Machine-learning estimates, not calculations

Task: estimate the ML-estimated r²SCAN+rVV10 result for SmSI (0001) on a Na2Se (111) substrate.
Answer: work of separation 0.29 J/m²

Q: What does ML-estimated r²SCAN+rVV10 give for BaZrO3 (100) on a NaBr (100) substrate?
A: The work of separation is 0.95 J/m².

Q: What does ML-estimated r²SCAN+rVV10 give for TaIr3 (111) on a BaO (100) substrate (remark: this method failed a lab check: work of separation)?
A: The work of separation is 1.33 J/m².

Q: What does ML-estimated r²SCAN+rVV10 give for Ni3Sn4 (001) on an InAs (100) substrate (remark: this method failed a lab check: work of separation)?
A: The work of separation is 1.63 J/m².

Q: What does ML-estimated r²SCAN+rVV10 give for Ti3Ge (110) on a Nb3Sn (100) substrate?
A: The work of separation is 3.4 J/m².

Task: estimate the ML-estimated r²SCAN+rVV10 result for CoGe2 (110) on a NiAl (110) substrate.
Answer: work of separation 2.71 J/m²

Q: What does ML-estimated r²SCAN+rVV10 give for P4/nmm Ta2Se(001) on Pm-3n W(100)?
A: The work of separation is 1.62 J/m².

Task: estimate the ML-estimated r²SCAN+rVV10 result for Sr (0001) on a CrSb (10-10) substrate.
Answer: work of separation 1.63 J/m²

Task: estimate the ML-estimated r²SCAN+rVV10 result for I-4 Ti3Ge(101) on Fm-3m Ni(100).
Answer: work of separation 4.51 J/m²

Q: What does ML-estimated r²SCAN+rVV10 give for NbP (001) on a WSi2 (110) substrate?
A: The work of separation is 4.85 J/m².

Task: estimate the ML-estimated r²SCAN+rVV10 result for Fm-3m DyH2(110) on Pnnm CuSe2(010).
Answer: work of separation 2.26 J/m²

Task: estimate the ML-estimated r²SCAN+rVV10 result for Pm-3m AuZn(110) on R-3m RbLaSe2(10-14) (remark: this method failed a lab check: work of separation).
Answer: work of separation 0.82 J/m²